Output of a DFT surrogate:

When CsTlV2Br8 (space group R-3) is calculated with ML-r2SCAN+U+rVV10, the electron effective mass is 12.6 m_e.

When In2SbSe2 (space group C2/m) is calculated with ML-r2SCAN+rVV10, the electron effective mass is 0.212 m_e.

We ran ML-r²SCAN on BeMgO2 (space group I-42d) and found that its electron effective mass is 0.46 m_e.

We ran ML-r2SCAN+rVV10 on Br2Cl2F2SeTl2 (space group P21/c) and found that its electron effective mass is 0.95 m_e.

We ran ML-r2SCAN+rVV10 on H16I2N4O6Sn16 (space group P-1) and found that its electron effective mass is 0.80 m_e.

We ran ML-r²SCAN on Li2MgNb2O7 (space group Cmcm) and found that its electron effective mass is 0.74 m_e.

When As2CsRbS4 (space group C2) is calculated with ML-r2SCAN+rVV10, the electron effective mass is 0.91 m_e.

When Gd6O12Os (space group R-3) is calculated with ML-r²SCAN, the electron effective mass is 7.7 m_e.

When CdK2Se4Zr (space group P2/m) is calculated with ML-r²SCAN, the electron effective mass is 0.56 m_e.

We ran ML-r²SCAN on BH4Na (space group P21/c) and found that its electron effective mass is 0.81 m_e.

When Cl3CsCu (space group C2/c) is calculated with ML-r2SCAN+rVV10, the electron effective mass is 14.5 m_e.

We ran ML-r2SCAN+rVV10 on Bi2CsKSn2 (space group C2/m) and found that its electron effective mass is 0.31 m_e.

We ran ML-r²SCAN on LiNaO4Ta2 (space group P-3m1) and found that its electron effective mass is 1.69 m_e.

When ClO3Tl (space group P-1) is calculated with ML-r2SCAN+rVV10, the electron effective mass is 1.08 m_e.

When I3Np (space group Cmcm) is calculated with ML-r2SCAN+rVV10, the electron effective mass is 6.6 m_e.

We ran ML-r2SCAN+rVV10 on Cu2KRbTe6U2 (space group Pnma) and found that its electron effective mass is 3.0 m_e.

We ran ML-r2SCAN+rVV10 on Cl2I2PdTl2 (space group Pmm2) and found that its electron effective mass is 0.69 m_e.

We ran ML-r2SCAN+rVV10 on BiF18Li2Sn3Tl3 (space group Cm) and found that its electron effective mass is 1.69 m_e.

When Ca5S6Sr (space group C2/m) is calculated with ML-r²SCAN, the electron effective mass is 0.42 m_e.

We ran ML-r2SCAN+rVV10 on Ba2O6SrU (space group P2/m) and found that its electron effective mass is 35 m_e.

When C18H18Bi2Fe6Te4 (space group P-1) is calculated with ML-r2SCAN+rVV10, the electron effective mass is 3.7 m_e.

When Cl6GeInTl (space group P312) is calculated with ML-r2SCAN+rVV10, the electron effective mass is 0.95 m_e.

When Al2ZnGeSe3S3 (space group P21/m) is calculated with ML-r2SCAN+rVV10, the electron effective mass is 0.51 m_e.

When F6MnV (space group P-1) is calculated with ML-r2SCAN+U, the electron effective mass is 9.1 m_e.

When O3RaSi (space group P-4) is calculated with ML-r2SCAN, without spin-orbit coupling, over all directions, the electron effective mass is 0.40 m_e.

When MgS2Zn (space group Pmc21) is calculated with ML-r²SCAN, the electron effective mass is 0.244 m_e.

We ran ML-r²SCAN on O12RhW3Y (space group R-3) and found that its electron effective mass is 2.69 m_e.

When C15H11Cl2N3O2S (space group P-1) is calculated with ML-r2SCAN+rVV10, the electron effective mass is 7.7 m_e.

We ran ML-r2SCAN+rVV10 on C16H14Se2O4 (space group P-1) and found that its electron effective mass is 4.2 m_e.

When Ba2BiBr9RbTl (space group Pc) is calculated with ML-r2SCAN+rVV10, the electron effective mass is 1.20 m_e.

We ran ML-r²SCAN on Cd3O6RhY (space group R-3c) and found that its electron effective mass is 0.35 m_e.

When AgBiF6Li2 (space group Fm-3m) is calculated with ML-r²SCAN, the electron effective mass is 1.17 m_e.